ML estimates (not first-principles results):

Within ML-r2SCAN+rVV10, orthorhombic Ga1 P1 S2 Se2 (P222, no. 16) is found to have a hole effective mass mh* of 1.32 m_0.
Within ML-r²SCAN, BaPb3O4 (P-62c) is found to have a hole effective mass mh* of 1.50 m_0.
Within ML-r²SCAN, monoclinic Cl1 Hf1 O3 Y1 (C2/m, no. 12) is found to have a hole effective mass mh* of 3.7 m_0.
Sr2PtO4 (I41/acd) was studied in ML-r²SCAN, where its hole effective mass mh* equals 2.00 m_0.
Within ML-r²SCAN, Na5RuO6 (C2/m) is found to have a hole effective mass mh* of 9.5 m_0.
Within ML-r²SCAN, rhombohedral Ba1 N4 P2 (R-3, no. 148) is found to have a hole effective mass mh* of 1.47 m_0.
Within ML-r2SCAN+U, monoclinic Al1 Cr1 Na2 O4 (P2/m, no. 10) is found to have a hole effective mass mh* of 4.2 m_0.
Within ML-r²SCAN, hexagonal Li1 S7 Si1 Y3 (P6_3, no. 173) is found to have a hole effective mass mh* of 1.43 m_0.